# Machine-learning estimates for materials that may not exist

[ML-RPBE] La₂CoGe(3 0 1̄) (P2₁/m): DFT-RPBE adsorption energy E_ads of N = -1.50 eV
[an ML model of the study of adsorption in HSE06+D4 (starting from r2SCAN's structures)] Ni₄AlV₄(0 0 1) (Immm): E_ads of CO (HSE06+D4) = -2.27 eV
[ML-RPBE] ReCo6In5 (Cmmm), (010) surface: DFT-RPBE adsorption energy E_ads of S = -1.26 eV
[an ML model of the study of adsorption in HSE06+D4 (starting from r2SCAN+rVV10's structures)] Ba₁₀Se₁₉(0 0 1) (P4₂/n): E_ads(S) from HSE06+D4 = -0.04 eV
[ML-RPBE] CePd₃Te₄(2 1 1) (Pm3̄n): DFT-RPBE adsorption energy E_ads of H = 0.20 eV
[an ML model of the study of adsorption in HSE06+D4 (starting from r2SCAN's structures)] Mg₇Ni₁₀Pt₇(0 1 0) (Pm): E_ads of OH (HSE06+D4) = -1.11 eV
[ML-BEEF-vdW, on RPBE's structures] SnIrSi2 (Pmc21), (110) surface: BEEF-vdW oxygen adsorption energy E_ads = -0.82 eV
[ML-RPBE] LuZr₂As₃(101̄1) (P6₃/mmc): DFT-RPBE adsorption energy E_ads of O = -2.29 eV
[ML-RPBE] ScBO3 (R-3c), (10-14) surface: DFT-RPBE adsorption energy E_ads of H = 1.32 eV
[ML-r2SCAN meta-GGA] FeTe₃S₆(21̄1̄2) (P3̄1c): E_ads(N) from r2SCAN = 1.52 eV
[an ML model of the study of adsorption in HSE06 (starting from r2SCAN's structures)] Mg3SiPN5 (P1), (010) surface: E_ads(S) from HSE06 = -0.59 eV
[ML-RPBE] Ni₅Pd₇(1 0 0) (C2/m): *CO adsorption energy ΔE from RPBE = -1.34 eV
[ML-RPBE] Co2Ti3N3 (I4/mmm), (001) surface: DFT-RPBE adsorption energy E_ads of H = 0.13 eV
[ML-RPBE] CoTe(213̄1) (P6̄m2): DFT-RPBE adsorption energy E_ads of O = 1.38 eV
[ML-RPBE] Tc₄AuSiB₂(0 0 1) (I4/mcm): DFT-RPBE adsorption energy E_ads of S = -1.44 eV
[ML-RPBE] CaIn₂Te₃(101̄0) (P3̄m1): DFT-RPBE adsorption energy E_ads of N = 1.64 eV
[ML-RPBE] Ti₄ScGa₇Zn₄(1 1 1) (Immm): DFT-RPBE adsorption energy E_ads of N = -1.08 eV
[an ML model of the study of adsorption in HSE06 (starting from r2SCAN's structures)] SrCaMgSbP(1 1 0) (Cmc2₁): E_ads(H) from HSE06 = 0.37 eV
[ML-RPBE] MnNiAs (F-43m), (100) surface: DFT-RPBE adsorption energy E_ads of H = -0.22 eV
[ML-RPBE] Dy9Nb4B (P63/mmc), (10-10) surface: *CO adsorption energy ΔE from RPBE = -2.74 eV
[ML-RPBE] SbSeS(1 1 2) (I4/mmm): DFT-RPBE adsorption energy E_ads of N = 1.90 eV
[ML-RPBE] Mn₂La₂O₇(1 1 0) (Fd3̄m): *OOH adsorption energy ΔE from RPBE = 3.25 eV
[an ML model of the study of adsorption in HSE06+D4 (starting from r2SCAN+rVV10's structures)] LiCuTe(011̄2) (R3̄m): E_ads(O) from HSE06+D4 = 1.48 eV